According to ML-HSE06, monoclinic Ca1 F10 Fe2 Hg1 (space group C2/c) has a predicted band gap of 4.72 eV.
At the ML-r2SCAN+rVV10 level, Si21.9B9.7Hf4.9Mg4O34.5N25 glass (remark: a learned potential made the glass) shows a formation energy of -2.13 eV/atom.